Estimated by a model fitted to DFT

formula	symmetry	case	functional	result
cubic Sc2O3	Ia-3	extra, interstitial Cr atom beside an As_O substitution	ML-estimated HSE06	binding energy (positive if they attract) (As_O(-1) + Cr_i(+2) → As_O–Cr_i(+1)) 1.57 eV
c-Si	-	complex of platinum in place of one silicon atom and an extra, interstitial iron atom	surrogate HSE06	binding energy with the Fermi level at the conduction band's bottom 0.91 eV
2H-AlN	-	one Ga atom in place of a host Al atom with Li at an interstitial site as its nearest neighbour	ML-HSE06	energy lowering upon pairing, Ga_Al(0) + Li_i(+1) → Ga_Al–Li_i(+1) 0.08 eV
rutile SnO2	-	N_O-H_i pair	surrogate HSE06	neutral binding energy 1.92 eV
alpha-aluminum(III) oxide	R-3c, no. 167	interstitial vanadium neighboring substitutional hafnium on the aluminum site	surrogate HSE06	pairing energy (positive = bound) for Hf_Al[1-] + vanadium_i[1-] ⇌ (Hf_Al–vanadium_i)[2-] 1.93 eV
diamond (C)	-	K at an interstitial site directly beside one Mg atom in place of a host C atom	ML-predicted HSE06	neutral complex dissociation energy 5.95 eV
β-Ga2O3	-	Ga_i interstitial beside a Co interstitial	ML-predicted HSE06	energy gain upon Co_i(+1) + Ga_i(+3) → Co_i–Ga_i(+4) -0.97 eV
ferroelectric orthorhombic HfO2	-	F_O-Fe_i complex	surrogate HSE06	binding energy (Fermi level at the host's own trapped hole's level) -1.17 eV